Q: What does ML-r2SCAN+rVV10 and r2SCAN give for Np6Ge2Te10S in P1?
A: The conduction-band Fröhlich electron–phonon coupling constant is 0.90.

Q: What does ML-DFT (r2SCAN) give for Y4Hf3O12 in P1?
A: The conduction-band Fröhlich electron–phonon coupling constant is 3.27.